Estimated by a model fitted to DFT

Task: estimate the estimated r²SCAN+rVV10 result for a cubic Co<sub>2</sub>MnSi(110)/fluorite-type PrH<sub>2</sub>(110) junction.
Answer: ideal work of separation 2.54 J/m2

Q: What does estimated r²SCAN+rVV10 give for P63/mmc Ta2GaC(0001) on Fm-3m Co2FeGa(111)?
A: The ideal work of separation is 5.46 J/m2.

Q: What does estimated r²SCAN+rVV10 give for a cubic MgPd(110)/orthorhombic PdSi(101) junction?
A: The ideal work of separation is 2.41 J/m2.

Task: estimate the estimated r²SCAN+rVV10 result for β-YF3-type YF<sub>3</sub>(010) covered by Ca(111) (remark: this method failed a lab check: a work of adhesion's change between two substrates).
Answer: ideal work of separation 0.57 J/m2

Task: estimate the estimated r²SCAN+rVV10 result for a perovskite Ti<sub>3</sub>AlC(111)/CsCl-type LiTl(111) junction.
Answer: ideal work of separation 2.2 J/m2

Q: What does estimated r²SCAN+rVV10 give for P-43m Cu3TaTe4(110) on P-43n Ag3PO4(110)?
A: The ideal work of separation is 0.98 J/m2.

Task: estimate the estimated r²SCAN+rVV10 result for a monoclinic SrAl<sub>4</sub>O<sub>7</sub>(001)/rhombohedral RbTbSe<sub>2</sub>(10-14) junction.
Answer: ideal work of separation 0.8 J/m2

Q: What does estimated r²SCAN+rVV10 give for a tetragonal TiGa<sub>3</sub>(001)/cubic Ag<sub>2</sub>O(100) junction (remark: this method failed a lab check: work of separation)?
A: The ideal work of separation is 3.98 J/m2.

Q: What does estimated r²SCAN+rVV10 give for Pmmn Ag3Sn(001) on P42/mmc PtS(110) (remark: this method failed a lab check: work of separation)?
A: The ideal work of separation is 1.75 J/m2.

Task: estimate the estimated r²SCAN+rVV10 result for an orthorhombic LaRh(001)/tetragonal Sn(101) junction.
Answer: ideal work of separation 2.22 J/m2

Q: What does estimated r²SCAN+rVV10 give for Fm-3m Ir(100) on P4/mmm NbIr(101)?
A: The ideal work of separation is 5.64 J/m2.

Task: estimate the estimated r²SCAN+rVV10 result for a tetragonal CuMnAs(100)/hexagonal CdS(11-20) junction (remark: this method failed a lab check: work of separation).
Answer: ideal work of separation 0.96 J/m2